Machine-learning estimates, not calculations

| Crystal | Functional | Work of separation W_sep [J/m2] |
|---|---|---|
| Na(110) [Im-3m] on top of LaCu2(10-10) [P6/mmm] | ML-predicted r²SCAN+rVV10 | 1.27 |
| HfC(100) [Fm-3m] on top of MoO2(001) [P42/mnm] | ML-predicted r²SCAN+rVV10 | 1.74 |